Learned estimates of DFT results for possibly hypothetical materials (not first-principles results):

[ML-r²SCAN+rVV10] a-Hf₃₁Zr₇.₅La₃.₃O₁₀.₅N₄₇.₇ (remark: a learned potential made the glass): Young's modulus = 156 GPa
[ML-r2SCAN] Li₂MgO₂ in Immm, (101) face: ionization energy = 4.5 eV
[ML-r²SCAN+rVV10] SrYSe₂F in P4/nmm: electron band mass = 0.4 m_e
[ML-r2SCAN] Rb4TePH7SeO14 in C2/c (remark: without LO-TO splitting): maximum zone-center phonon frequency (no LO-TO splitting) = 3343 cm^-1
[ML-r²SCAN+rVV10] Cu in R-3m, scandium dissolved at low concentration: heat of solution ΔH_sol from the pure element = 0.2 eV
[ML-r²SCAN+rVV10] Rh(111)/1L WSSe (Se side down): unrelaxed work of separation W_sep = 1.2 J/m²
[ML-r2SCAN] Pt-La-Zn amorphous alloy (32 at.% La and 31 at.% Zn, balance Pt) (remark: a learned potential made the glass): energy of formation from the elements = -0.9 eV per atom
[ML-r2SCAN] Tl₂Si₂Se₅ in Cmcm: electron band mass = 0.8 m_e
[ML-r²SCAN+rVV10] amorphous tin tellurium gallium oxide (Sn₀.₆₂Te₀.₃₂Ga₀.₀₆O₁.₉₇) (remark: a learned potential made the glass): energy of formation from the elements = -1.6 eV per atom
[ML-r²SCAN with HSE06 band edges] Ta₃B₄/N-terminated diamond(111) interface (remark: this method failed a lab check): electron Schottky barrier = 1.3 eV
[ML-r2SCAN] CrTiAsO6 in P-31c: effective mass of holes = 5 m_e
[ML-PBEsol] Hf₂B in Pm-3n: room-temperature resistivity = 58 μΩ-cm
[ML-r²SCAN with HSE06 band edges] PdCoO₂/Si(110) interface (remark: this method failed a lab check): electron Schottky barrier = 0.2 eV
[ML-r²SCAN+rVV10] Ca₅Sn₆O₁₅ in P-3m1: compression modulus = 88 GPa
[ML-r²SCAN+rVV10] CdS₂O₄·3H₂O in P-1: G = 12 GPa
[ML-r²SCAN+rVV10] a-Te-Si-As (16 at.% Si and 13 at.% As, balance Te) (remark: a learned potential made the glass): dens. = 5.0 g/cm^3
[ML-r2SCAN] Hf in P6/mmm, dilute Mn solute: heat of solution ΔH_sol from the pure element = 0.5 eV
[ML-r2SCAN] amorphous silicon potassium aluminum oxide (Si₀.₆₂K₀.₃₁Al₀.₀₇O₁.₅) (remark: a learned potential made the glass): static relative permittivity = 5.6
[ML-r²SCANh] Cr4Mo2Ru3Se12 in P-1: ε_inf = 15
[ML-r2SCAN] Ti₄Ga₂C₃ in P-3m1: plasma frequency = 3.4 eV
[ML-r²SCAN+rVV10] Ta3Nb2Fe10Te15 in P6/mmm, (10-11) surface: surface energy γ = 0.6 J/m²
[ML-r2SCAN] NiTe₂O₅ in Pbcn: ε_inf = 4.8
[ML-r²SCAN+rVV10 with HSE06 band edges] CaMoO₄(101) [I4₁/a]/BaHfN₂(001) [P4/nmm] heterointerface: valence band step from BaHfN₂ to CaMoO₄ = -3.6 eV
[ML-r2SCAN] Pd5Ga5Ge2 in C2/m: estimated band gap Eg = 0.0 eV